Estimates, from a fitted model

# ML-estimated dielectric constant ε_∞; ML-estimated fundamental band gap [electron-volts]
orthorhombic As0.988Ga0.012 (#64): 14.0, 0.64
KCo(MoO4)2: 3.67, 2.2
triclinic Mn2Bi2S5 (#2): 10.4, 1.1
BrCl5: 3.73, 2.8
Cd4Sb6S13: 8.7, 1.8
Al0.64In0.13Ga0.1955B0.0345N: 4.56, 4.2
NdCo3As2O10: 3.61, 2.8
SeF4: 2.45, 5.9
Tb2Te3: 11.7, 0.76
Ta2ZnS5: 12.2, 0.75
Ca3Ni5O8: 4.46, 3.3
GeAg2O3: 4.34, 2.0
tetragonal Sm2ZnO4 (#139): 4.21, 4.2
Sr5Al6O14: 2.74, 6.0
Ho6Ga3AgSnS16: 6.4, 2.3
FeI3: 6.0, 2.6